# A fitted model's guesses for possibly hypothetical materials

1. B-terminated NbB2 (0001) with a Ni (111) overlayer: ML-r2SCAN+rVV10 (remark: this method failed a lab check) work of separation 4.5 J/m²
2. BaF2 (110) with a Ni (111) overlayer: ML-r2SCAN+rVV10 (remark: this method failed a lab check) work of separation 0.5 J/m²
3. BeO (10−10) with a Pd (111) overlayer: ML-r2SCAN+rVV10 (remark: this method failed a lab check) work of separation 0.9 J/m²
4. C-terminated Ti3AlC (001) with a Sn (100) overlayer: ML-r2SCAN+rVV10 (remark: this method failed a lab check) work of separation 1.9 J/m²
5. In(101) on Li2SiO3(100) (lithium metasilicate structure): ML-r2SCAN+rVV10 (remark: this method failed a lab check) work of separation 0.4 J/m²
6. Ti-terminated Ti5Si3 (0001) with a Bi (0001) overlayer: ML-r2SCAN+rVV10 (remark: this method failed a lab check) work of separation 1.7 J/m²
7. B-terminated Mo2B (001) with a Pt (111) overlayer: ML-r2SCAN+rVV10 (remark: this method failed a lab check) work of separation 4.5 J/m²
8. CoAl(110) on Ta2C(01−12) (anti-CdI2 structure): ML-r2SCAN+rVV10 (remark: this method failed a lab check) work of separation 3.5 J/m²